Neural-network predictions for possibly hypothetical materials (not simulated directly).

1. TiTaCo [Fddd], neutral Ti vacancy, Ti-rich: ML-DFT (r2SCAN) defect formation energy 3.09 eV
2. orthorhombic CsNa$_2$CuSn$_3$Si [Pmn2$_1$], neutral Cu vacancy, Cu-rich conditions: ML-DFT (r2SCAN) defect formation energy 0.87 eV
3. monoclinic ordered Mg$_{0.5}$Zn$_{0.5}$O [Cm], neutral Zn vacancy, Zn-rich conditions: ML-r²SCAN+rVV10 defect formation energy 6.58 eV
4. K4In2O5 [P21/c], neutral O vacancy, O-rich: ML-DFT (r2SCAN) defect formation energy 3.24 eV
5. orthorhombic La$_3$WN$_6$ [Amm2], neutral N vacancy, N-rich conditions: ML-r²SCAN+rVV10 defect formation energy 0.07 eV
6. monoclinic Lu$_2$HgSiO$_6$ [P2$_1$/c], neutral Si vacancy, Si-rich conditions: ML-DFT (r2SCAN) defect formation energy 12.59 eV
7. LuKSn2O6 [C2/c], neutral O vacancy, O-rich: ML-hybrid DFT (HSE06) defect formation energy 3.23 eV
8. cubic B$_2$RhGa [F$\bar{4}$3m], neutral B vacancy, B-rich conditions: ML-DFT (r2SCAN) defect formation energy -0.78 eV
9. rhombohedral Sc$_{12}$TiAg$_4$Sb$_2$Pd$_8$ [R$\bar{3}$m], neutral Sc vacancy, Sc-rich conditions: ML-DFT (r2SCAN) defect formation energy 1.31 eV
10. trigonal Ca$_9$Sn$_3$N$_2$ [P$\bar{3}$m1], neutral N vacancy, N-rich conditions: ML-DFT (r2SCAN) defect formation energy 3.10 eV
11. Li2AlIn [F-43m], neutral In vacancy, In-rich: ML-DFT (r2SCAN) defect formation energy 1.20 eV
12. hexagonal V$_4$Al$_3$ [P6/mmm], neutral vanadium vacancy, V-rich conditions: ML-DFT (r2SCAN) defect formation energy 1.91 eV
13. triclinic N$_8$H$_{12}$O$_4$ [P$\bar{1}$], neutral N vacancy, N-rich conditions: ML-r²SCAN+rVV10 defect formation energy 0.58 eV
14. HgSiSe3 [C2221], neutral Se vacancy, Se-rich: ML-r²SCAN+rVV10 defect formation energy 1.50 eV
15. rhombohedral Sc$_3$Ni$_9$Sb$_2$Au$_3$ [R$\bar{3}$m], neutral Au vacancy, Au-rich conditions: ML-DFT (r2SCAN) defect formation energy 0.72 eV
16. rhombohedral Al$_4$Si$_2$C$_5$ [R$\bar{3}$m], neutral C vacancy, C-rich conditions: ML-DFT (r2SCAN) defect formation energy 1.83 eV
17. cubic Nb$_3$Cd$_3$As [Fd$\bar{3}$m], neutral Nb vacancy, Nb-rich conditions: ML-DFT (r2SCAN) defect formation energy 1.39 eV
18. monoclinic MgSe$_4$O$_4$·2H$_2$O [C2/c], neutral Mg vacancy, Mg-rich conditions: ML-DFT (r2SCAN) defect formation energy 8.32 eV
19. AgMnO4 [I41/a], neutral O vacancy, O-rich: ML-r²SCAN+rVV10 defect formation energy 1.41 eV
20. tetragonal HfP$_2$ (hafnium diphosphide) [I4/mcm], neutral P vacancy, P-rich conditions: ML-DFT (r2SCAN) defect formation energy 1.69 eV
21. orthorhombic HfPtSi [Pnma], neutral Pt vacancy, Pt-rich conditions: ML-DFT (r2SCAN) defect formation energy 2.97 eV
22. YO2Si [Fm-3m], neutral Y vacancy, Y-rich: ML-DFT (r2SCAN) defect formation energy 2.76 eV
23. rhombohedral Mg$_7$Zr$_3$Ag$_3$Sn [R$\bar{3}$m], neutral Zr vacancy, Zr-rich conditions: ML-DFT (r2SCAN) defect formation energy 1.23 eV
24. orthorhombic Sr$_3$Rh$_2$ [Cmmm], neutral Sr vacancy, Sr-rich conditions: ML-DFT (r2SCAN) defect formation energy 1.89 eV